glassy Sb₀.₄₂Se₀.₃₇Ge₀.₂₁ by ML-r2SCAN+rVV10 (remark: a learned potential made the glass) -> material density 5.37 g cm⁻³
amorphous Hf63Y29Al8 oxide by ML-r2SCAN+rVV10 (remark: a learned potential made the glass) -> material density 7.89 g cm⁻³
amorphous La66In18As16 oxide by ML-r2SCAN+rVV10 (remark: a learned potential made the glass) -> material density 6.07 g cm⁻³
glassy Ge₀.₄₆Se₀.₂₉Sb₀.₂₅ by ML-r2SCAN+rVV10 (remark: a learned potential made the glass) -> material density 5.28 g cm⁻³
non-crystalline Fe₀.₄₈Co₀.₃₄B₀.₁₂Si₀.₀₆ by ML-r2SCAN (remark: a learned potential made the glass) -> material density 7.67 g cm⁻³
amorphous Nb54Al46 oxide by ML-r2SCAN+rVV10 (remark: a learned potential made the glass) -> material density 4.02 g cm⁻³
glassy Te₀.₄₄Si₀.₃₆Ag₀.₂ by ML-r2SCAN+rVV10 (remark: a learned potential made the glass) -> material density 5.39 g cm⁻³
glassy Sn₀.₄Al₀.₂₈W₀.₂Ga₀.₁₂O₂ by ML-r2SCAN+rVV10 (remark: a learned potential made the glass) -> material density 5.73 g cm⁻³
glassy Hf₀.₇₇Zr₀.₀₈Al₀.₀₈Lu₀.₀₇Ox by ML-r2SCAN+rVV10 (remark: a learned potential made the glass) -> material density 8.80 g cm⁻³
glassy In₀.₉₄Ge₀.₀₃Al₀.₀₃Ox by ML-r2SCAN+rVV10 (remark: a learned potential made the glass) -> material density 6.74 g cm⁻³
glassy Ga₀.₈₁Na₀.₁₉Ox by ML-r2SCAN+rVV10 (remark: a learned potential made the glass) -> material density 4.71 g cm⁻³
amorphous Ge72Ga17In11 oxide by ML-r2SCAN+rVV10 (remark: a learned potential made the glass) -> material density 4.36 g cm⁻³